Estimated by a model fitted to DFT

crystal; space group; system; method; result
diamond cubic Si; Fd-3m; Si_i interstitial beside a N interstitial; estimated HSE06; binding energy of the -1 complex 2.8 eV
wurtzite GaN; -; Zn_Ga-K_i complex; surrogate HSE06; binding energy (positive if they attract) (Zn_Ga(-1) + K_i(+1) → Zn_Ga–K_i(0)) 0.72 eV